Rough figures, taken from calculations and perturbed at random.

The value we adopt for the approximate r2SCAN+rVV10 with HSE06 band edges hole barrier of BaO(100) with a Co₂Si(001) overlayer (remark: this method failed a lab check: a barrier's change between two metals on one substrate) is about 1.0 eV.
Evaluating the hole barrier for AlGaN₂(0001̄) with a Pt₂Si overlayer (remark: this method failed its lab check) with approximate r2SCAN with HSE06 band edges gives 2.5 eV.
Note on Si(111) with a C₄₉-TiSi₂ overlayer, with segregated O (remark: this method failed its lab check): hole barrier with approximate r2SCAN with HSE06 band edges is about 0.75 eV.
What does approximate r2SCAN+rVV10 with HSE06 band edges give for the hole barrier of the monolayer PtTe₂/Sn(100) interface (remark: this method failed a lab check: a barrier's change between two contacts, against spectra)? about 0.29 eV.
Evaluating the hole barrier for AlN(0001) with an YIn overlayer (remark: this method failed its lab check) with approximate r2SCAN with HSE06 band edges gives 2.4 eV.
The approximate r2SCAN+rVV10 with HSE06 band edges hole barrier for the monolayer PbI₂/Ti(101̄1) interface (remark: the sheet didn't stay whole; this method failed a lab check: a barrier's change between two contacts, against spectra) is 1.1 eV.
This section concerns Si(111) with a PtSi overlayer, with segregated Y (remark: this method failed its lab check), whose hole barrier in approximate r2SCAN with HSE06 band edges is 0.58 eV.
At the approximate r2SCAN with HSE06 band edges level, the hole barrier for CoSi2 on O-terminated diamond(111) (remark: this method failed its lab check) is 3.01 eV.
System: the monolayer ZrS₂/HfTe₂ interface (remark: this method failed a lab check: a barrier's change between two contacts, against spectra); functional: approximate r2SCAN+rVV10 with HSE06 band edges; hole barrier: about 1.47 eV.
Going by approximate r2SCAN with HSE06 band edges, the hole barrier for ZnO(101̄0) with a BaSi overlayer (remark: this method failed its lab check) should be about 2.85 eV.
Estimated hole barrier for trigonal GeO₂(101̄0) with a BaAg₅(112̄1) overlayer (remark: this method failed a lab check: a barrier's change between two metals on one substrate) (approximate r2SCAN+rVV10 with HSE06 band edges): 3.53 eV.
With exchange and correlation described by approximate r2SCAN with HSE06 band edges, the hole barrier for AlN(0001̄) with a Nb₃Te overlayer (remark: this method failed its lab check) is about 3.38 eV.
According to approximate r2SCAN+rVV10 with HSE06 band edges, the hole barrier for KNdTe₂(0001) with a NiTe₂(0001) overlayer (remark: this method failed a lab check: a barrier's change between two metals on one substrate; 4f levels left out) equals 0.08 eV.
For the monolayer phosphorene/Sc(101̄0) interface (remark: the sheet didn't stay whole; this method failed a lab check: a barrier's change between two contacts, against spectra), the hole barrier at the approximate r2SCAN+rVV10 with HSE06 band edges level of theory is 0.4 eV.
Here the hole barrier for Ge(001) with an Y₂In overlayer (remark: this method failed its lab check) is given by approximate r2SCAN with HSE06 band edges as 0.73 eV.
Result for GaAs(001) with a Cu₂As overlayer (remark: this method failed its lab check), approximate r2SCAN with HSE06 band edges level, hole barrier: about 0.1 eV.
Checked the approximate r2SCAN with HSE06 band edges hole barrier for InAlAs₂(001) with a VNi₃ overlayer (remark: this method failed its lab check) and got about 0.9 eV.
Result for Lu₂WO₆(001) with a CoSi(110) overlayer (remark: this method failed a lab check: a barrier's change between two metals on one substrate), approximate r2SCAN+rVV10 with HSE06 band edges level, hole barrier: 3.26 eV.
